Machine-learning estimates, not calculations

{"formula": "WP₂(010) (Cmc2₁)/YN(100) (Fm-3m) stack", "xc": "estimated r2SCAN+rVV10", "remark": "this method failed a lab check: work of separation", "work of separation W_sep [J m⁻²]": 1.05}
{"formula": "Ti₃InN(100) (Pm-3m)/TiAl₃(001) (I4/mmm) stack", "xc": "estimated r2SCAN+rVV10", "work of separation W_sep [J m⁻²]": 3.44}
{"formula": "C2/m Hf2Te(001) on Pnma PdGe(011)", "xc": "estimated r2SCAN+rVV10", "work of separation W_sep [J m⁻²]": 1.44}
{"formula": "Y₃Ge₄(001) (Cmcm)/ZrTe₃(10-1) (P2₁/m) stack", "xc": "estimated r2SCAN+rVV10", "work of separation W_sep [J m⁻²]": 1.47}
{"formula": "WSi₂(001) (I4/mmm)/PbSe(110) (Fm-3m) stack", "xc": "estimated r2SCAN+rVV10", "remark": "this method failed a lab check: work of separation", "work of separation W_sep [J m⁻²]": 1.3}
{"formula": "ZrC(100) (Fm-3m)/CsCuO(100) (Cmcm) stack", "xc": "estimated r2SCAN+rVV10", "remark": "this method failed a lab check: work of separation", "work of separation W_sep [J m⁻²]": 1.09}
{"formula": "Fm-3m LaH2(110) on R-3m NaInSe2(01-12)", "xc": "estimated r2SCAN+rVV10", "remark": "this method failed a lab check: work of separation", "work of separation W_sep [J m⁻²]": 1.81}
{"formula": "Zr₃AlN(021) (Cmcm)/Ag(110) (Fm-3m) stack", "xc": "estimated r2SCAN+rVV10", "work of separation W_sep [J m⁻²]": 2.57}
{"formula": "ZrRu(110) (Pm-3m)/Y₂GeO₅(20-1) (C2/c) stack", "xc": "estimated r2SCAN+rVV10", "remark": "this method failed a lab check: work of separation", "work of separation W_sep [J m⁻²]": 2.31}
{"formula": "Sr(111)/wurtzite-structured BeO(11−20)", "xc": "estimated r2SCAN+rVV10", "remark": "this method failed a lab check: a work of adhesion's change between two substrates", "work of separation W_sep [J m⁻²]": 0.45}
{"formula": "P63/mmc Pt2Si3(0001) on Cmcm TaB(001)", "xc": "estimated r2SCAN+rVV10", "work of separation W_sep [J m⁻²]": 3.95}
{"formula": "TaSb₂(001) (C2/m)/MgAu(100) (Pm-3m) stack", "xc": "estimated r2SCAN+rVV10", "work of separation W_sep [J m⁻²]": 2.24}